Calculated results with some random noise added

* α-Al2O3, Ge on Al's site next to N on O's site: approximate HSE06 ε(+2/+1) − E_V 0.63 eV
* monoclinic ZrO2, N at a site normally held by O adjacent to a single Ca atom replacing Zr: approximate HSE06 thermodynamic +2/+1 level above the valence band 1.6 eV